Machine-learning estimates, not calculations

Within surrogate HSE06, a vacancy of Ge next to interstitial Cu in germanium (remark: shallow levels aren't counted) is found to have a -2/-3 transition level relative to the CBM (downward) of 0.21 eV.
A nearest-neighbor pair of a cobalt interstitial and a Co_i interstitial in HfO2 [Pca21] was studied in estimated HSE06 (remark: shallow levels aren't counted), where its energy of the -2/-4 transition below the conduction band bottom equals 0.14 eV.